Machine-learning estimates, not calculations

| formula | theory | remark | result |
|---|---|---|---|
| NbGe2(0001) deposited on ScAl3(111) | ML-estimated r2SCAN+rVV10 | - | interface separation energy 3.03 J/m² |
| BaZnOS(010) deposited on cubic PbTiO3(100) | ML-estimated r2SCAN+rVV10 | - | interface separation energy 0.63 J/m² |
| Ni2Ge(100) deposited on NbRu(101) | ML-estimated r2SCAN+rVV10 | - | interface separation energy 3.69 J/m² |
| NiAl(110) in contact with Ta-terminated Ta2N(10−11) | ML-estimated r2SCAN+rVV10 | this method has passed no lab check, and failed one on pairs that react | work of interfacial separation per unit area 3.97 J/m² |